Machine-learning estimates, not calculations

Formula & Space group & System & Functional & Remark & Result \\
\hline
hexagonal La2O3 & - & Si on interstitial sites in the -2 charge state & estimated HSE06 & - & rate-limiting migration barrier 1.17 eV \\
diamond (C) & - & nearest-neighbour configuration of an interstitial Co atom and the Si_C substitutional defect & estimated HSE06 & - & energy gain upon Si_C(0) + Co_i(-1) → Si_C–Co_i(-1) 0.75 eV \\
bulk hexagonal BN & - & nearest-neighbor pair of a vacant B site and Ta in place of one B atom & estimated HSE06 & shallow levels aren't counted & E(0/-1) − E_VBM 3.11 eV \\
4H-SiC & - & Mg atom occupying a Si site beside an Al_C substitution & ML-HSE06 & - & complex binding energy for total charge -2 0.51 eV \\
AlN & - & Te(N) diffusing via V(N) [+2], wurtzite & surrogate r2SCAN & - & rate-limiting migration barrier 4.83 eV \\
β-Ga2O3 & - & nearest-neighbour pair of a single O interstitial and a single Zn atom replacing Ga & ML-estimated HSE06 & shallow levels aren't counted & position of the 0/-1 level above the VBM 2.09 eV \\
bulk 2H-WSe2 & - & Sn_W substitutional defect in the first coordination shell of substitutional Ta on the W site & ML-predicted HSE06 & - & fixed-charge binding energy (q = -1) -0.09 eV \\
zinc-blende ZnTe & - & Ru in interstitial configuration in the +2 charge state & ML-r2SCAN & - & rate-limiting migration barrier 1.05 eV \\
α-Al2O3 & - & N at an interstitial site immediately neighbouring F substituting for O & estimated HSE06 & shallow levels aren't counted & transition level below conduction band (+3/+2) 7.02 eV \\
quartz (SiO2) & P3221 & nearest-neighbour pair of a single Y atom replacing Si and substitutional C on the Si site & ML-HSE06 & shallow levels aren't counted & 0/-1 ionization level above the VBM 2.38 eV \\
zinc-blende GaAs & F-43m & As on Ga's site next to a vacancy of As & ML-HSE06 & shallow levels aren't counted & (0/-1) level measured from the valence band maximum 0.93 eV \\
litharge-type SnO & - & Na on Sn's site next to Zr on Sn's site & ML-HSE06 & shallow levels aren't counted & energy of the 0/-1 transition above the valence band top 0.1 eV \\
HfZrO4 & Pc & Sc_Hf-Fe_i complex, an ordered alloy & estimated HSE06 & - & charge-neutral pair binding energy 3.35 eV \\
β-Si3N4 & P63/m & Ta on Si's site next to Zr on Si's site & ML-HSE06 & - & charge-conserving binding energy for Ta_Si(-1) + Zr_Si(-2) → Ta_Si–Zr_Si(-3) 0.29 eV \\
wurtzite GaN & - & F atom at an interstitial site beside Cu substituting for Ga & ML-predicted HSE06 & - & binding energy of the neutral pair 1.37 eV \\
silicon & - & nearest-neighbor pair of an extra, interstitial Si atom and a Li_i interstitial & ML-predicted HSE06 & shallow levels aren't counted & position of the 0/-1 level above the VBM 0.88 eV \\